Estimated by a model fitted to DFT

[estimated r2SCAN+rVV10] P6/mmm YSi2(11-20) on P6/mmm MgB2(10-10): work of separation = 2.74 J/m²
[estimated r2SCAN+rVV10] ErMg (110) on top of ThNi₂ (10-11): work of separation = 2.61 J/m²